Task: estimate the ML-r2SCAN+U and HSE06 result for MgVF6 (P-1).
Answer: ε(0) 6.10

Q: What does ML-GGA-PBEsol give for GdCuO2 (P63/mmc)?
A: The ε(0) is 11.6.